{"compound": "Cd2V2O7", "space_group": "C2/m", "system": "O migration by the vacancy mechanism, charge: -2, path: the easiest", "method": "ML-r2SCAN on a learned potential's paths", "diffusion energy barrier [eV]": 0.60}
{"compound": "KLiLu2Pb2I2O12", "space_group": "P2_1/c", "system": "vacancy-mediated I self-diffusion, ion charge: 1, path: the easiest", "method": "ML-r2SCAN on a learned potential's paths", "diffusion energy barrier [eV]": 2.33}
{"compound": "Ca2Ti3O8 (calcium titanium oxide)", "space_group": "P4_332", "system": "vacancy-mediated Ca self-diffusion, ion charge: 2, path: the easiest", "method": "ML-r2SCAN on a learned potential's paths", "diffusion energy barrier [eV]": 1.15}
{"compound": "Tb5O4(SeO3)2Cl3", "space_group": "C2/m", "system": "vacancy-mediated Cl self-diffusion, ion charge: -1, path: the easiest", "method": "ML-HSE06 on a learned potential's paths", "diffusion energy barrier [eV]": 0.75}